Machine-learning estimates, not calculations

Compound	Theory	Remark	Work of separation W_sep [J/m2]
Fm-3m Au(111) on Cmcm Pd3Te2(010)	ML-estimated r2SCAN+rVV10	-	1.81
monoclinic Pt3Si(10-1)/pyrochlore-type La2Zr2O7(110) interface	ML-estimated r2SCAN+rVV10	this method failed a lab check: work of separation	1.39
orthorhombic Sr2SnS4(100)/cubic Bi2Sn2O7(110) interface	ML-estimated r2SCAN+rVV10	-	0.67
face-centered cubic Rh(100)/tetragonal MnO2(110) interface	ML-estimated r2SCAN+rVV10	this method failed a lab check: work of separation	2.23
FeB-type TiB(001)/orthorhombic Pt2Ge3(001) interface	ML-estimated r2SCAN+rVV10	-	3.27
rhombohedral Y2C(10-14)/cubic LuNiSb(110) interface	ML-estimated r2SCAN+rVV10	this method failed a lab check: work of separation	1.84
rhombohedral Ni3S2(10-11)/cubic Rb2SnCl6(110) interface	ML-estimated r2SCAN+rVV10	this method failed a lab check: work of separation	0.32
CsCl-type HoMg(100)/hexagonal Li3As(0001) interface	ML-estimated r2SCAN+rVV10	this method failed a lab check: work of separation	1.12
hexagonal Co(0001)/3C-Ag(111) interface	ML-estimated r2SCAN+rVV10	-	2.63
B2 TbZn(110)/monoclinic Co2Al9(011) interface	ML-estimated r2SCAN+rVV10	-	2.47
interface between Pd(111) and BaO(110)	ML-estimated r2SCAN+rVV10	this method failed a lab check: a work of adhesion's change between two substrates	1.4
P-Ti3AlC(110)/hexagonal AuSn(10-10) interface	ML-estimated r2SCAN+rVV10	-	3.56
hexagonal close-packed Os(0001)/A15 Nb3Te(100) interface	ML-estimated r2SCAN+rVV10	-	4.42
trigonal Ni2In3(01-11)/tetragonal Ca4Sb2O(001) interface	ML-estimated r2SCAN+rVV10	this method failed a lab check: work of separation	0.97
cubic YbHg(110)/L12-ordered CuAu3(100) interface	ML-estimated r2SCAN+rVV10	-	2.65
cubic LaPd3(111)/hexagonal NiSb(0001) interface	ML-estimated r2SCAN+rVV10	-	2.81
cubic BaMoO3(100)/FeSi-type PdGa(100) interface	ML-estimated r2SCAN+rVV10	-	1.43
cubic Ar(100)/tetragonal LiOH(001) interface	ML-estimated r2SCAN+rVV10	-	0.1
tetragonal Y2BiO2(001)/orthorhombic Sr2In2O5(100) interface	ML-estimated r2SCAN+rVV10	this method failed a lab check: work of separation	3.59
I4/mmm TiGa3(001) on I4/mmm Sr2TiO4(001)	ML-estimated r2SCAN+rVV10	this method failed a lab check: work of separation	2.09
Ca(001) on B-ended ReB2(0001) (rhenium diboride structure)	ML-estimated r2SCAN+rVV10	this method has passed no lab check, and failed one on pairs that react	2.72
fcc Cu(100)/monoclinic Pb2O3(10-1) interface	ML-estimated r2SCAN+rVV10	this method failed a lab check: work of separation	2.02
NaCl-type GdSb(100)/hexagonal VP(10-10) interface	ML-estimated r2SCAN+rVV10	-	1.76
tetragonal Ba3In2O6(001)/hexagonal Li3P(0001) interface	ML-estimated r2SCAN+rVV10	-	0.99